ML-r²SCAN gives the (10-14) surface of Ca4Y2Al45Ga6 (space group P-3m1) a work function Φ of 4.0 eV.
ML-r²SCAN gives KLi2GaO3 (space group Pnma, no. 62) (temperature: 300 K) a lattice thermal conductivity without isotope scattering of 2.2 W/(m K).
ML-r2SCAN with HSE06 band edges gives Sc3RuC4 on O-terminated diamond(111) (remark: this method failed a lab check) a φBn of 3.9 eV.
ML-r2SCAN with HSE06 band edges predicts that Cl on O's site in Ga3AlO6 (space group R-3) (remark: further charges may be stable) has a transition level ε(+/0) measured from the VBM of 5.2 eV.